Estimates for ideal, clean interfaces

fcc Cu (110) deposited on orthorhombic FeSe2 (001) by surrogate r2SCAN+rVV10 (remark: this method failed a lab check: work of separation) => ideal work of separation 1.88 J/m^2
marcasite-type NiSb2 (101) deposited on rhombohedral SrNiF6 (11-20) by surrogate r2SCAN+rVV10 (remark: this method failed a lab check: work of separation) => ideal work of separation 1.43 J/m^2
orthorhombic ZrSi (001) deposited on SiO2 (100) [I-42d] by surrogate r2SCAN+rVV10 (remark: this method failed a lab check: work of separation) => ideal work of separation 2.25 J/m^2
L12 ScRh3 (111) deposited on rhombohedral IrF3 (0001) by surrogate r2SCAN+rVV10 (remark: this method failed a lab check: work of separation) => ideal work of separation 3.33 J/m^2
Zn (0001) on top of MgO (110) by surrogate r2SCAN+rVV10 (remark: this method failed a lab check: a work of adhesion's change between two substrates) => ideal work of separation 1.47 J/m^2
Pnma LaScO3(001) on P-43m Cu3TaSe4(110) by surrogate r2SCAN+rVV10 => ideal work of separation 0.93 J/m^2
Fm-3m Pd(110) on P42/mnm ZnF2(110) by surrogate r2SCAN+rVV10 (remark: this method failed a lab check: work of separation) => ideal work of separation 0.8 J/m^2
marcasite-type NiSb2 (010) deposited on orthorhombic ZnGeN2 (100) by surrogate r2SCAN+rVV10 (remark: this method failed a lab check: work of separation) => ideal work of separation 1.45 J/m^2